Learned estimates of DFT results (not calculations):

[ML-r²SCAN+rVV10 with HSE06 band edges] trigonal Se2Zr [#164], Br on the Se site (Br_Se) (remark: further charges may be stable): transition level above valence band (+1/0) = 0.9 eV
[ML-HSE] AuF2 [Cmce], F on Au's site (remark: further charges may be stable): transition level above valence band (+1/0) = 0.4 eV
[ML-HSE] monoclinic Ga7O12Sc [#6], C on the O site (C_O) (remark: further charges may be stable): transition level above valence band (+1/0) = 2.5 eV
[ML-HSE] Na3ZnSn2Ge2P5 [C2/m], Al on Zn's site (remark: further charges may be stable): transition level above valence band (+1/0) = 1.2 eV
[ML-HSE] hexagonal KO9U3 [#191], Cl on the O site (Cl_O) (remark: further charges may be stable): transition level above valence band (+1/0) = 1.3 eV
[ML-HSE] monoclinic ordered AgInTe0.5Se1.5 [#5], Zn interstitial defect (Zn_i) (remark: further charges may be stable): transition level above valence band (+1/0) = 0.9 eV
[ML-HSE] monoclinic GeN2S2 [#12], missing N atom (V_N) (remark: further charges may be stable): transition level above valence band (+1/0) = 1.0 eV
[ML-HSE] monoclinic ordered Ba4HgTe3.75S1.25 [#9], antisite Te on the Hg sublattice (Te_Hg) (remark: further charges may be stable): transition level above valence band (+1/0) = 0.6 eV
[ML-HSE] YTaPt2Sn2 [I-42d], Y vacancy (remark: further charges may be stable): transition level above valence band (+1/0) = 0.1 eV
[ML-HSE] cubic AsGa [#216], missing As atom (V_As) (remark: further charges may be stable): transition level above valence band (+1/0) = 0.8 eV
[ML-r²SCAN with HSE06 band edges] Be2Ge2AsP3 [C2], P vacancy (remark: further charges may be stable): transition level above valence band (+1/0) = 0.5 eV
[ML-r²SCAN with HSE06 band edges] orthorhombic BeCa2O3 [#71], Al on the Be site (Al_Be) (remark: further charges may be stable): transition level above valence band (+1/0) = 4.4 eV